Machine-learning estimates, not calculations

BaF2(111) deposited on Tm2O2S(0001) by ML-r2SCAN+rVV10 -> work of separation 0.62 J m⁻²
TaSb2(20-1) deposited on TbMg(100) by ML-r2SCAN+rVV10 -> work of separation 2.61 J m⁻²
P-62m TaN(10-10) on Fm-3m K2S(111) by ML-r2SCAN+rVV10 (remark: this method failed a lab check: work of separation) -> work of separation 1 J m⁻²
P4/nmm BiOCl(001) on Cmce BaSiN2(010) by ML-r2SCAN+rVV10 -> work of separation 0.51 J m⁻²
PtSi(100) deposited on TaSe3(10-1) by ML-r2SCAN+rVV10 -> work of separation 0.82 J m⁻²
Im-3m Na(100) on Fd-3m ZnRh2O4(100) by ML-r2SCAN+rVV10 (remark: this method failed a lab check: work of separation) -> work of separation 2.82 J m⁻²
Zr2Si(101) deposited on t-ZrO2(101) by ML-r2SCAN+rVV10 (remark: this method failed a lab check: work of separation) -> work of separation 1.61 J m⁻²
NiAl(111) deposited on Cu2O(111) by ML-r2SCAN+rVV10 (remark: this method failed a lab check: work of separation) -> work of separation 2.84 J m⁻²
YSe(100) deposited on Hf3AlN(001) by ML-r2SCAN+rVV10 -> work of separation 1.47 J m⁻²
Si3N4(10−10) (β-silicon nitride structure) with a CuPd(110) overlayer by ML-r2SCAN+rVV10 (remark: this method failed its lab check) -> work of separation 2.31 J m⁻²
BaAg5(0001) deposited on Co2AlSi2(01-11) by ML-r2SCAN+rVV10 -> work of separation 1.99 J m⁻²
Hf3Te2(001) deposited on TeO2(100) by ML-r2SCAN+rVV10 (remark: this method failed a lab check: work of separation) -> work of separation 0.25 J m⁻²